These calculated values have been blurred a little, so none is exact

formula	symmetry	system	functional	binding energy (positive if they attract) (Fermi level at the conduction band's bottom) [eV]
diamond cubic Si	Fd-3m	Ag on the Si site next to interstitial H	approximate HSE06	1.5